Estimates from a network trained on simulations:

| formula | symmetry | theory | remark | result |
|---|---|---|---|---|
| rhombohedral gold nickel iridium silicide (Au₂Ni₃IrSi₄) | R3 | ML-r²SCAN | - | estimated energy gap 0.0 eV |
| LaSiHfON glass (20.3 at.% La, 14.3 at.% Si, 5.2 at.% Hf, 42.2 at.% O and 18.1 at.% N) | - | ML-r²SCAN | a learned potential made the glass | static k value 19 |
| Ir impurity in Al at T = 800 K | - | ML-r²SCAN | - | grain boundary segregation free energy -0.6 eV |
| orthorhombic V₂BP | Pmm2 | ML-r²SCAN | - | ΔH_f -0.8 eV/atom |
| Pnma GeSe(100) on F-43m BAs(110) | - | ML-r2SCAN+rVV10 | this method failed a lab check | work of separation per unit area 0.6 J/m² |
| Al3Sc(111) on Sr-ended SrHfO3(101) (orthorhombic perovskite structure) | - | ML-r2SCAN+rVV10 with HSE06 band edges | - | Schottky barrier Φ_n 1.7 eV |
| LiNbO₃(112̄0) with a Cu(001) overlayer | - | ML-r2SCAN+rVV10 with HSE06 band edges | - | Schottky barrier Φ_n 0.8 eV |
| monoclinic ZrVSi₂O₇ | C2 | ML-r2SCAN+U | - | effective hole mass 29 m_e |